Properties predicted by machine learning (not calculations)

When the (20-21) surface of Bi2AuSe2 in P-62m is calculated with ML-RPBE, the CH3 adsorption energy using the revised PBE functional of Hammer, Hansen and Nørskov is 0.96 eV. When the (001) surface of Zr3TiSi4 in Pm is calculated with ML-RPBE, the hydrogen adsorption energy calculated with the RPBE functional is -0.21 eV. When a (010)-oriented surface of MgPt2Si2 in P21/m, monoclinic is calculated with ML-RPBE, the hydrogen adsorption energy calculated with the RPBE functional is -0.25 eV. When the (121) surface of Nd3Si4Ti4 in Immm is calculated with ML-DFT-r2SCAN, the r²SCAN adsorption energy of H2O is -1.09 eV. We ran an ML model of the study of adsorption in HSE06+D4 (starting from r2SCAN's structures) on the (211) surface of V2Pd in I4/mcm and found that its F adsorption energy (HSE06+D4) is -2.25 eV. When the (100) surface of Ba2SiN2 in Cmce is calculated with an ML model of the study of adsorption in HSE06 (starting from r2SCAN+rVV10's structures), the energy of adsorption of CO from the Heyd–Scuseria–Ernzerhof (HSE06) functional is -1.10 eV. When a (0001)-oriented surface of BaCu in P63/mmc, hexagonal is calculated with ML-RPBE, the hydrogen adsorption energy calculated with the RPBE functional is -0.36 eV. When a (01-12)-oriented surface of Ti2NiPt2Rh in R-3m, rhombohedral is calculated with ML-RPBE, the hydrogen adsorption energy calculated with the RPBE functional is -0.50 eV. When a (103)-oriented surface of Pb2InGaTe5 in I4/mmm, tetragonal is calculated with ML-RPBE, the oxygen adsorption energy calculated with the RPBE functional is 1.18 eV. We ran ML-DFT-r2SCAN on a (0001)-oriented surface of Sc5GaSn3 in P63/mcm, hexagonal and found that its energy of hydrogen adsorption with the regularized-restored SCAN (r²SCAN) functional is -0.97 eV. We ran an ML model of the study of adsorption in HSE06 (starting from r2SCAN+rVV10's structures) on a (001)-oriented surface of Sc5SiSb2TeO in P1, triclinic and found that its energy of hydrogen adsorption with the Heyd–Scuseria–Ernzerhof (HSE06) functional is -0.03 eV. We ran ML-DFT-r2SCAN on a (101)-oriented surface of Al2Hf3N5 in I4/mmm, tetragonal and found that its energy of hydrogen adsorption with the regularized-restored SCAN (r²SCAN) functional is -1.02 eV.